Machine-learning estimates for materials that may not exist (not first-principles results)

With ML-DFT-r2SCAN, we obtain for Cu2Dy2O5 [P4_2/m] (at 300 K) a phonon frequency below which 90% of the heat is carried of 149 cm^-1.
With ML-r²SCAN+rVV10, we obtain for AgAlHfSe4 [I-4] (at 300 K) a phonon frequency below which 90% of the heat is carried of 69 cm^-1.